Approximate values from a learned model (not first-principles results):

(105)-oriented SrLaSi2Sn2Ir4 surface (space group I4/mmm)
functional: ML-r2SCAN
surface energy σ: 1.25 J/m^2

LaYO2Se (space group Cmcm), (130) surface
functional: ML-r2SCAN+rVV10
surface energy σ: 0.91 J/m^2

Zr4AgSc4Sn4 (space group P-43m), (100) surface
functional: ML-r2SCAN+rVV10
surface energy σ: 1.54 J/m^2

(10-14)-oriented ordered Ba0.25Sr0.75O surface (space group R-3)
functional: ML-r2SCAN
surface energy σ: 0.55 J/m^2

(010)-oriented Sn2Zr6Hf6N5 surface (space group Cmm2)
functional: ML-r2SCAN
surface energy σ: 1.69 J/m^2

(10-10)-oriented TaBi3Ba3S12 surface (space group R-3m)
functional: ML-r2SCAN
surface energy σ: 0.27 J/m^2

Mg2TeSe (space group Cm), (001) surface
functional: ML-r2SCAN+rVV10
surface energy σ: 0.61 J/m^2

(01-12)-oriented Zn2Ni5 surface (space group R-3m)
functional: ML-r2SCAN+rVV10
surface energy σ: 2.28 J/m^2

(113)-oriented ZnCaBaS3 surface (space group Cmcm)
functional: ML-r2SCAN+rVV10
surface energy σ: 0.66 J/m^2

(11-20)-oriented FeZr6Sb2 surface (space group P-62m)
functional: ML-r2SCAN
surface energy σ: 1.51 J/m^2

(111)-oriented RhGaGe surface (space group Pnma)
functional: ML-r2SCAN
surface energy σ: 1.03 J/m^2

(10-1)-oriented WZn6U7Sr2O32 surface (space group C2)
functional: ML-r2SCAN
surface energy σ: 0.81 J/m^2